crystal, theory, unrelaxed work of separation [J/m²]
Y (101̄0)–single-layer SnS interface, ML-r2SCAN+rVV10, 4.47